Surrogate-model predictions

Formula  Method  Interfacial work of separation [J m-2]
Sn (100)/Ta$_2$Ni (110) interface  ML-predicted r2SCAN+rVV10  3.35
I4/mcm Ta2Si(101) on P6/mmm NbB2(0001)  ML-predicted r2SCAN+rVV10  4.68